Neural-network predictions for known or invented materials (not first-principles results):

Compound, Symmetry, Case, Theory, Remark, Result
amorphous 36.9MgO-31.3WO3-11.7Bi2O3-20.1SiO2 (mol%), -, -, ML-DFT (r2SCAN), a learned potential made the glass, static dielectric constant ε0 12
single-layer zirconium diselenide contacted by gold (111), -, -, ML-r2SCAN+rVV10, -, unrelaxed work of separation W_sep 0.7 J/m²
hexagonal Al, P6_3/mmc, single tin impurity atom, ML-DFT (r2SCAN), -, solution energy E_sol (elemental solute reference) 1.1 eV
MoCoFe, Pnma, -, ML-DFT (r2SCAN), without LO-TO splitting, highest Γ-point phonon frequency 312 cm-1